Estimates, from a fitted model

# ML-estimated Poisson's ratio ν; ML-estimated thermal conductivity [W/mK]
Fe2GeN = 0.29, 10
Al3Te (I4/mmm) = 0.29, 28
Ca2TlF5 = 0.30, 1.7
Cr0.05Nb0.95C0.964 = 0.22, 42
Co6.32Si0.24B0.56W0.88 = 0.30, 11
Ta3Si = 0.30, 13
PtB2 = 0.33, 41
Li2MgSi = 0.19, 3.8
HfTi3.8Ge4Mo0.2N = 0.23, 9
Zr2AlCr4B2C = 0.21, 10
ErV2 = 0.35, 9
MnCd6Fe4Si7O27 = 0.31, 4.3
Bi1.21Sb0.79Te3 = 0.27, 1.2
Al2In = 0.38, 140
CaCo1.8Fe0.2As2 = 0.27, 11
CsCoP = 0.27, 4.6
PrGaAu2 (Fm-3m) = 0.39, 15
CaNb4O11 = 0.36, 2.5
Li2Cr7H27O9 (P-1) = 0.25, 2.2
Ba0.42Ni4Sb8.9Sn3.1 = 0.27, 15
AuH8Mg4N4 = 0.27, 4.0
Ti2Sc3Ge3C2 = 0.22, 19
Sm2SrGa2O7 = 0.27, 2.8
Ag2Se0.93S0.07 = 0.41, 0.27
LiAl2GaAg2Ge3 = 0.30, 24
Yb11Pb10 (I4/mmm) = 0.28, 25